# ML estimates

a-SiO₂/HoO_x/a-HfO₂ (10.9×10¹⁴ Ho atoms/cm² in the interlayer); ML-r²SCAN (remark: a learned potential made the glass; this method failed a lab check; the HfO2 is largely crystalline); threshold shift -0.34 V
(Pr,Mg)Ox-inserted amorphous SiO₂/HfO₂ (inserted cations: 75% Pr, 25% Mg); ML-r²SCAN (remark: a learned potential made the glass; this method failed a lab check; the HfO2 is largely crystalline); threshold shift -0.57 V
amorphous SiO2/HfO2 with an oxide layer of 75% C and 25% La; ML-r²SCAN (remark: a learned potential made the glass; this method failed a lab check; the HfO2 is largely crystalline); threshold shift -0.66 V
amorphous SiO2/HfO2 with an oxide layer of 50% Mg and 50% Sn; ML-r²SCAN (remark: a learned potential made the glass; this method failed a lab check; the HfO2 is largely crystalline); threshold shift -0.16 V
(Th,Gd)Ox-inserted amorphous SiO₂/HfO₂ (inserted cations: 75% Th, 25% Gd); ML-r²SCAN (remark: a learned potential made the glass; this method failed a lab check; the HfO2 is largely crystalline); threshold shift -0.40 V
(Al,Ho)Ox-inserted amorphous SiO₂/HfO₂ (inserted cations: 50% Al, 50% Ho); ML-r²SCAN (remark: a learned potential made the glass; this method failed a lab check; the HfO2 is largely crystalline); threshold shift -0.15 V
(Li,P)Ox-inserted amorphous SiO₂/HfO₂ (inserted cations: 50% Li, 50% P); ML-r²SCAN (remark: a learned potential made the glass; this method failed a lab check; the HfO2 is largely crystalline); threshold shift -0.74 V
(In,Ra)Ox-inserted amorphous SiO₂/HfO₂ at a cation dose of 3.6×10¹⁴ cm⁻² (50% In, 50% Ra); ML-r²SCAN (remark: a learned potential made the glass; this method failed a lab check; the HfO2 is largely crystalline); threshold shift -0.83 V
(Ho,Po)Ox-inserted amorphous SiO₂/HfO₂ (inserted cations: 75% Ho, 25% Po); ML-r²SCAN (remark: a learned potential made the glass; this method failed a lab check; the HfO2 is largely crystalline); threshold shift -0.66 V
(In,W)Ox-inserted amorphous SiO₂/HfO₂ at a cation dose of 3.6×10¹⁴ cm⁻² (50% In, 50% W); ML-r²SCAN (remark: a learned potential made the glass; this method failed a lab check; the HfO2 is largely crystalline); threshold shift -0.20 V
a-SiO₂/PoO_x/a-HfO₂ (10.9×10¹⁴ Po atoms/cm² in the interlayer); ML-r²SCAN (remark: a learned potential made the glass; this method failed a lab check; the HfO2 is largely crystalline); threshold shift -0.84 V
(Ge,Sr)Ox-inserted amorphous SiO₂/HfO₂ (inserted cations: 50% Ge, 50% Sr); ML-r²SCAN (remark: a learned potential made the glass; this method failed a lab check; the HfO2 is largely crystalline); threshold shift -0.63 V
amorphous SiO2/HfO2 with an oxide layer of 50% Nd and 50% La; ML-r²SCAN (remark: a learned potential made the glass; this method failed a lab check; the HfO2 is largely crystalline); threshold shift -0.62 V
(Ga,Ce)Ox-inserted amorphous SiO₂/HfO₂ (inserted cations: 75% Ga, 25% Ce); ML-r²SCAN (remark: a learned potential made the glass; this method failed a lab check; the HfO2 is largely crystalline); threshold shift -0.11 V
(Nd,Mg)Ox-inserted amorphous SiO₂/HfO₂ (inserted cations: 75% Nd, 25% Mg); ML-r²SCAN (remark: a learned potential made the glass; this method failed a lab check; the HfO2 is largely crystalline); threshold shift -0.54 V